Machine-learning estimates, not calculations

I4/mmm TiGa3(112) on I4/mcm Nb5Si3(100) was studied in surrogate r2SCAN+rVV10, where its work of separation per unit area equals 3.93 J/m2.

P6₃/mmc V₂GaC(0001) on P-42₁c Pd₄S(001) was studied in surrogate r2SCAN+rVV10, where its work of separation per unit area equals 4.95 J/m2.

Cmcm NbB(010) on P42/mnm MoO2(100) was studied in surrogate r2SCAN+rVV10, where its work of separation per unit area equals 3.31 J/m2.

Within surrogate r2SCAN+rVV10, P2₁2₁2₁ KAs(001) on I4/mmm SnF₄(001) is found to have a work of separation per unit area of 0.89 J/m2.

Within surrogate r2SCAN+rVV10, P6/mmm ThNi₂(10-10) on F-43m LuNiSb(100) (remark: this method failed a lab check: work of separation) is found to have a work of separation per unit area of 3.08 J/m2.

Within surrogate r2SCAN+rVV10, Fm-3m SrCl₂(110) on Fm-3m Rb₂Te(110) is found to have a work of separation per unit area of 0.4 J/m2.

C2/m CoGe(001) on F-43m SiC(111)B was studied in surrogate r2SCAN+rVV10 (remark: this method failed a lab check: work of separation), where its work of separation per unit area equals 3.62 J/m2.

Fm-3m Ni(111) on Pm-3m TmIn3(100) was studied in surrogate r2SCAN+rVV10, where its work of separation per unit area equals 3.03 J/m2.

Within surrogate r2SCAN+rVV10, I4/mcm Ta₅Si₃(211) on Cmcm Zr₃AlN(001) is found to have a work of separation per unit area of 3.52 J/m2.

Within surrogate r2SCAN+rVV10, P-6m2 NbN(10-12) on R3m RbIO₃(11-20) (remark: this method failed a lab check: work of separation) is found to have a work of separation per unit area of 4.61 J/m2.

Within surrogate r2SCAN+rVV10, P4₂/mnm NiF₂(100) on Immm Na₂PtO₂(010) is found to have a work of separation per unit area of 1.11 J/m2.

Within surrogate r2SCAN+rVV10, P4₂/nmc Nb₄O₅(100) on Pm-3m LaCd(110) is found to have a work of separation per unit area of 2.57 J/m2.